{"compound": "orthorhombic Ba8CaZn9Cu3", "space_group": "Pmmm, no. 47", "method": "ML-r2SCAN", "worst-axis resistivity scaling figure of merit ρ0 × λ [×10⁻¹⁶ Ω m²]": 40.6}
{"compound": "tetragonal HoCoGaSi2", "space_group": "I-4m2, no. 119", "method": "ML-r2SCAN", "worst-axis resistivity scaling figure of merit ρ0 × λ [×10⁻¹⁶ Ω m²]": 26.1}
{"compound": "ErAuAl", "space_group": "P-62m", "method": "ML-r2SCAN", "worst-axis resistivity scaling figure of merit ρ0 × λ [×10⁻¹⁶ Ω m²]": 25.7}
{"compound": "Zn8PtAl2", "space_group": "Immm", "method": "ML-r2SCAN", "worst-axis resistivity scaling figure of merit ρ0 × λ [×10⁻¹⁶ Ω m²]": 16.3}
{"compound": "orthorhombic La2NiGa", "space_group": "Cmcm, no. 63", "method": "ML-r2SCAN", "worst-axis resistivity scaling figure of merit ρ0 × λ [×10⁻¹⁶ Ω m²]": 28.9}
{"compound": "rhombohedral Y3Zn2Cu6B8Pd", "space_group": "R3m, no. 160", "method": "ML-r2SCAN", "worst-axis resistivity scaling figure of merit ρ0 × λ [×10⁻¹⁶ Ω m²]": 37.3}
{"compound": "La2ScP3", "space_group": "I4/mmm", "method": "ML-r2SCAN", "worst-axis resistivity scaling figure of merit ρ0 × λ [×10⁻¹⁶ Ω m²]": 308}
{"compound": "Nb5VB6", "space_group": "Immm", "method": "ML-r2SCAN", "worst-axis resistivity scaling figure of merit ρ0 × λ [×10⁻¹⁶ Ω m²]": 18.0}
{"compound": "tetragonal AlMgBi", "space_group": "I4mm, no. 107", "method": "ML-r2SCAN", "worst-axis resistivity scaling figure of merit ρ0 × λ [×10⁻¹⁶ Ω m²]": 19.1}
{"compound": "Sc2HfZr4", "space_group": "R3m", "method": "ML-r2SCAN", "worst-axis resistivity scaling figure of merit ρ0 × λ [×10⁻¹⁶ Ω m²]": 27.8}
{"compound": "trigonal HfTi2Zn3", "space_group": "P-3m1, no. 164", "method": "ML-r2SCAN", "worst-axis resistivity scaling figure of merit ρ0 × λ [×10⁻¹⁶ Ω m²]": 54}
{"compound": "monoclinic CaYGa2Si4", "space_group": "Pm, no. 6", "method": "ML-r2SCAN", "worst-axis resistivity scaling figure of merit ρ0 × λ [×10⁻¹⁶ Ω m²]": 49.6}
{"compound": "trigonal SrCa5Al3Zn3Cr", "space_group": "P-3m1, no. 164", "method": "ML-r2SCAN", "worst-axis resistivity scaling figure of merit ρ0 × λ [×10⁻¹⁶ Ω m²]": 49.6}
{"compound": "monoclinic La4SiSbSe2", "space_group": "P2/m, no. 10", "method": "ML-r2SCAN+rVV10", "worst-axis resistivity scaling figure of merit ρ0 × λ [×10⁻¹⁶ Ω m²]": 33.4}
{"compound": "CuAu2Pt2", "space_group": "Cmc21", "method": "ML-r2SCAN", "worst-axis resistivity scaling figure of merit ρ0 × λ [×10⁻¹⁶ Ω m²]": 17.1}
{"compound": "monoclinic Co3NiB4", "space_group": "Pm, no. 6", "method": "ML-r2SCAN", "worst-axis resistivity scaling figure of merit ρ0 × λ [×10⁻¹⁶ Ω m²]": 25.5}
{"compound": "Mn2Pd3Cd", "space_group": "P2/m", "method": "ML-r2SCAN", "worst-axis resistivity scaling figure of merit ρ0 × λ [×10⁻¹⁶ Ω m²]": 43.3}
{"compound": "Sr2CaSi2Sb4", "space_group": "C2/m", "method": "ML-r2SCAN+rVV10", "worst-axis resistivity scaling figure of merit ρ0 × λ [×10⁻¹⁶ Ω m²]": 152}
{"compound": "LaPdAsP", "space_group": "Imm2", "method": "ML-r2SCAN", "worst-axis resistivity scaling figure of merit ρ0 × λ [×10⁻¹⁶ Ω m²]": 38.0}
{"compound": "Ca4Sn16PtAu", "space_group": "R-3", "method": "ML-r2SCAN", "worst-axis resistivity scaling figure of merit ρ0 × λ [×10⁻¹⁶ Ω m²]": 27.4}
{"compound": "orthorhombic Al3Os5Pt10Rh3", "space_group": "Cmm2, no. 35", "method": "ML-r2SCAN", "worst-axis resistivity scaling figure of merit ρ0 × λ [×10⁻¹⁶ Ω m²]": 28.6}
{"compound": "rhombohedral La10Zn9Ga10Rh25", "space_group": "R3m, no. 160", "method": "ML-r2SCAN", "worst-axis resistivity scaling figure of merit ρ0 × λ [×10⁻¹⁶ Ω m²]": 39.9}
{"compound": "rhombohedral Ca4GeTa3N8", "space_group": "R-3m, no. 166", "method": "ML-r2SCAN", "worst-axis resistivity scaling figure of merit ρ0 × λ [×10⁻¹⁶ Ω m²]": 28.4}
{"compound": "ZrGa2", "space_group": "P63/mmc", "method": "ML-r2SCAN", "worst-axis resistivity scaling figure of merit ρ0 × λ [×10⁻¹⁶ Ω m²]": 45.3}
{"compound": "monoclinic Y2Rh2Ge", "space_group": "C2/c, no. 15", "method": "ML-r2SCAN", "worst-axis resistivity scaling figure of merit ρ0 × λ [×10⁻¹⁶ Ω m²]": 28.7}
{"compound": "orthorhombic Ga2Pd2Pt", "space_group": "Immm, no. 71", "method": "ML-r2SCAN", "worst-axis resistivity scaling figure of merit ρ0 × λ [×10⁻¹⁶ Ω m²]": 15.8}
{"compound": "tetragonal MnGaAl2", "space_group": "I4/mmm, no. 139", "method": "ML-r2SCAN", "worst-axis resistivity scaling figure of merit ρ0 × λ [×10⁻¹⁶ Ω m²]": 24.5}
{"compound": "La2Zn5Sn", "space_group": "Cmcm", "method": "ML-r2SCAN", "worst-axis resistivity scaling figure of merit ρ0 × λ [×10⁻¹⁶ Ω m²]": 52}
{"compound": "monoclinic Ba3SrMg5Al15In12", "space_group": "P2_1, no. 4", "method": "ML-r2SCAN", "worst-axis resistivity scaling figure of merit ρ0 × λ [×10⁻¹⁶ Ω m²]": 46.5}
{"compound": "monoclinic Sr3RhC4", "space_group": "C2/m, no. 12", "method": "ML-r2SCAN", "worst-axis resistivity scaling figure of merit ρ0 × λ [×10⁻¹⁶ Ω m²]": 56}
{"compound": "orthorhombic YSc3Zn4", "space_group": "Pmma, no. 51", "method": "ML-r2SCAN", "worst-axis resistivity scaling figure of merit ρ0 × λ [×10⁻¹⁶ Ω m²]": 18.1}
{"compound": "orthorhombic LaCr2B6", "space_group": "Immm, no. 71", "method": "ML-r2SCAN", "worst-axis resistivity scaling figure of merit ρ0 × λ [×10⁻¹⁶ Ω m²]": 24.3}